Estimates, from a fitted model

# ML-estimated fundamental band gap [eV]
Cl1 O1 Ru1 = 1.31
Ni0.0036Ir0.58Rh0.3564Se2 = 0.68
Ga2 Li2 S6 Si1 = 4.07
La0.9Nd0.1TaO4 = 4.31
As1 S3 Sn1 = 1.88
Ag1 Ba2 Ge3 = 0.33
NaAu(BrO3)4 = 2.84
CuSi0.95Ge0.05O3 (R-3, No. 148) = 3.46
PbTe0.5Se0.3465S0.0035O0.15 = 0.38
Ge0.9Si0.1Hg2Se4 (I-4, No. 82) = 1.24
Ca2 H2 O8 Sr5 = 4.92
Ba4 Hf3 N8 Si1 = 2.28
As1 Rb3 S11 V2 = 1.67
Zn2.7Cd0.3Sb2 = 0.41
Mg2In2Se4.5S0.5 = 2.24
Ba2 Nb3 O10 Rb1 = 3.26
Ba6 Cr3 S23 Zr4 = 1.39
Gd2 S9 Sb2 Tl2 = 1.63
Ba1 Ge1 S4 Sr1 = 3.42
Tl0.92Cs0.08GaSe2 = 1.76
B66 Pr1 = 0.93
Rb0.02K0.98ScSe2O6 = 5.22
I2O7 = 3.11
Ga2 Se4 Sn1 = 1.84
Al0.04Ga0.96N = 3.42
Ba1 Ge5 N8 Na2 = 3.33
Cs3Ta2S10.75O0.25 = 2.16
As15 Cu1 = 0.81
F3 La3 O6 W1 = 3.94
Tl3.76La0.24CdI6 = 2.70
MnTe0.95Se0.05 = 1.76
Cu2.08Zn0.92SbS4 (I-42m, No. 121) = 1.42